two-layer AlO(OH) by ML-r2SCAN+rVV10 (remark: this method failed a lab check) -> energy per unit area required to separate the layers 0.931 J m-2
two-layer FeGeSe3 by ML-r2SCAN+rVV10 (remark: this method failed a lab check) -> energy per unit area required to separate the layers 0.283 J m-2
BL WSe2 (SG #160) by ML-r2SCAN+rVV10 (remark: this method failed a lab check) -> energy per unit area required to separate the layers 0.350 J m-2
two-layer Pb2As2Ge5 by ML-r2SCAN+rVV10 (remark: this method failed a lab check) -> energy per unit area required to separate the layers 0.372 J m-2
two-layer Hf2AsS2 by ML-r2SCAN+rVV10 (remark: this method failed a lab check) -> energy per unit area required to separate the layers 0.328 J m-2
two-layer Nb2CS2 by ML-r2SCAN+rVV10 (remark: this method failed a lab check) -> energy per unit area required to separate the layers 0.384 J m-2
two-layer NbNiTe5 by ML-r2SCAN+rVV10 (remark: this method failed a lab check) -> energy per unit area required to separate the layers 0.351 J m-2
two-layer TaFeTe4 by ML-r2SCAN+rVV10 (remark: this method failed a lab check) -> energy per unit area required to separate the layers 0.360 J m-2
two-layer Ta3SiTe6 by ML-r2SCAN+rVV10 (remark: this method failed a lab check) -> energy per unit area required to separate the layers 0.362 J m-2
two-layer VLiP2S6 by ML-r2SCAN+rVV10 (remark: this method failed a lab check) -> energy per unit area required to separate the layers 0.236 J m-2
two-layer HfNBr by ML-r2SCAN+rVV10 (remark: this method failed a lab check) -> energy per unit area required to separate the layers 0.254 J m-2
two-layer La2TeI2 by ML-r2SCAN+rVV10 (remark: this method failed a lab check) -> energy per unit area required to separate the layers 0.206 J m-2
two-layer NbFeCl3 by ML-r2SCAN+rVV10 (remark: this method failed a lab check) -> energy per unit area required to separate the layers 0.223 J m-2
two-layer ThTe2 by ML-r2SCAN+rVV10 (remark: this method failed a lab check) -> energy per unit area required to separate the layers 0.255 J m-2
two-layer ZrBr2 by ML-r2SCAN+rVV10 (remark: this method failed a lab check) -> energy per unit area required to separate the layers 0.250 J m-2
two-layer ZrMnS4 by ML-r2SCAN+rVV10 (remark: this method failed a lab check) -> energy per unit area required to separate the layers 0.296 J m-2
bilayer NbLaS4 by ML-r2SCAN+rVV10 (remark: this method failed a lab check) -> energy per unit area required to separate the layers 0.309 J m-2
two-layer TiOS by ML-r2SCAN+rVV10 (remark: this method failed a lab check) -> energy per unit area required to separate the layers 0.318 J m-2
two-layer AlSiTe3 by ML-r2SCAN+rVV10 (remark: this method failed a lab check) -> energy per unit area required to separate the layers 0.246 J m-2
bilayer Y3Se4 by ML-r2SCAN+rVV10 (remark: this method failed a lab check) -> energy per unit area required to separate the layers 0.287 J m-2
two-layer CaCl2(H2O)2 by ML-r2SCAN+rVV10 (remark: this method failed a lab check) -> energy per unit area required to separate the layers 0.410 J m-2
bilayer BaPSe3 by ML-r2SCAN+rVV10 (remark: this method failed a lab check) -> energy per unit area required to separate the layers 0.252 J m-2
bilayer AgBiP2Se6 by ML-r2SCAN+rVV10 (remark: this method failed a lab check) -> energy per unit area required to separate the layers 0.262 J m-2
bilayer GaAgTe3 by ML-r2SCAN+rVV10 (remark: this method failed a lab check) -> energy per unit area required to separate the layers 0.318 J m-2